Estimates, from a fitted model

Columns: ML-estimated volume per atom V₀ [Å³ per atom]; ML-estimated bulk modulus B [GPa]; ML-estimated enthalpy of formation ΔH_f [eV/atom]
Hf0.06Zr0.94Ge2 is 18.04 117 -0.68
LaO0.75F0.25BiS2 is 22.7 64 -1.92
Zn6GeP3Cl7 is 22.5 35.5 -1.03
GaBiCl6 is 28.9 13.7 -1.15
NaHg3As2Cd3 is 23.7 44.7 -0.15
RhLa3Br3 is 31.6 35.0 -1.65
Au2In4Y is 21.9 85 -0.48
CdK4F6 is 18.00 33.5 -2.83
CaNNb2O8 is 12.71 81 -2.34
V2K2Sb2O is 23.9 39.4 -0.96
NaCsBr3 is 35.8 12.6 -1.68
BiHfAsO6 is 13.34 134 -2.22
H8C5PbSCl3N is 13.96 12.4 -0.24
Ni7Sb8Pd9 is 15.84 138 -0.39
Ge2H8SeS2Br2N4 is 15.12 16.8 -0.34
Sn2NiHo is 21.0 90 -0.63